According to ML-r2SCAN+rVV10, Ba3TeO4Br2 in P4mm has a predicted minimum direct energy gap of 3.5 eV.
At the ML-r2SCAN+U level, AuSrFeO4 in C2/m shows a predicted minimum direct energy gap of 1.6 eV.
At the ML-HSE06 level, C10H16ClNO in P21 shows a predicted minimum direct energy gap of 5.0 eV.
According to ML-r2SCAN, CaCoZnMnSe4 in Cm has a predicted minimum direct energy gap of 0.9 eV.
According to ML-r2SCAN+U+rVV10, K2NaErBr6 in Fm-3m (remark: 4f levels left out) has a predicted minimum direct energy gap of 4.9 eV.
At the ML-r2SCAN level, FeOsAl4 in I41/amd shows a predicted minimum direct energy gap of 0.9 eV.
At the ML-r2SCAN+rVV10 level, CsZnP in P63/mmc shows a predicted minimum direct energy gap of 1.0 eV.
According to ML-HSE06, Sr4Mg2Cd3S3O18 in P-1 has a predicted minimum direct energy gap of 4.8 eV.